Values estimated by a neural network for materials that may not exist (not calculations):

Calculations on the point defect As_{i} in aluminum arsenide in F-43m with ML-r²SCAN with HSE06 band edges (remark: further charges may be stable) yield a (1+/0) CTL below the CBM of 1.15 eV. Calculations on the point defect Al_{Mg} in magnesium orthosilicate in I-42d with ML-hybrid DFT (HSE06) (remark: further charges may be stable) yield a (1+/0) CTL below the CBM of 0.23 eV. Calculations on the point defect Cl_{Se} in zinc selenide in F-43m with ML-r²SCAN with HSE06 band edges (remark: further charges may be stable) yield a (1+/0) CTL below the CBM of 0.00 eV. Calculations on the point defect In_{Ga} in GaAlN2 in P3m1 with ML-r²SCAN with HSE06 band edges (remark: further charges may be stable) yield a (1+/0) CTL below the CBM of 4.18 eV. With ML-r²SCAN+rVV10 with HSE06 band edges, we obtain for the point defect P_{i} in Ca3Al2P4 in C2/c (remark: further charges may be stable) a (1+/0) CTL below the CBM of 1.37 eV. Calculations on the point defect Nb_{Zr} in CaZrP2O8 in I-4m2 with ML-DD-RSH-CAM (remark: further charges may be stable) yield a (1+/0) CTL below the CBM of 3.70 eV. With ML-r²SCAN with HSE06 band edges, we obtain for the point defect Sb_{Ca} in CaSbO2Cl in Cmcm (remark: further charges may be stable) a (1+/0) CTL below the CBM of 1.14 eV. Calculations on the point defect H_{O} in aluminum titanate in Cmcm with ML-r²SCAN with HSE06 band edges (remark: further charges may be stable) yield a (1+/0) CTL below the CBM of 1.11 eV.